Approximate values: calculated results with some random noise added.

With approximate r²SCAN, the ΔG_seg at grain boundaries for N in Al at 700 K is -0.38 eV.
Evaluating the ΔG_seg at grain boundaries for O in the Ag matrix (T = 850 K) with approximate r²SCAN gives -0.44 eV.
We report the approximate r²SCAN ΔG_seg at grain boundaries for Cd in the Ag matrix (T = 550 K) as about 0.01 eV.
In approximate r²SCAN, the ΔG_seg at grain boundaries associated with Ti in Ni at 900 K is about -0.6 eV.
Result for C in the Pd matrix (T = 900 K), approximate r²SCAN level, ΔG_seg at grain boundaries: about -0.06 eV.
Approximate r²SCAN puts the ΔG_seg at grain boundaries for vanadium in Ag at 600 K at about -0.4 eV.
Here the ΔG_seg at grain boundaries for In in Rh at 500 K is given by approximate r²SCAN as about -0.6 eV.
What does approximate r²SCAN give for the ΔG_seg at grain boundaries of F in an hcp Co matrix (T = 550 K)? about -0.7 eV.
For the ΔG_seg at grain boundaries for O in the Ir matrix (T = 800 K), the approximate r²SCAN value is -1.14 eV.
For K in Ta at 800 K, the approximate r²SCAN ΔG_seg at grain boundaries is -1.87 eV.
Approximate r²SCAN predicts the ΔG_seg at grain boundaries for Y in an hcp Co matrix (T = 650 K) to be -1.51 eV.
In the approximate r²SCAN description of La in the Cu matrix (T = 900 K), the ΔG_seg at grain boundaries is about -1.7 eV.
The entry for Hg in the Co matrix (T = 400 K) records the approximate r²SCAN ΔG_seg at grain boundaries as about -1.04 eV.
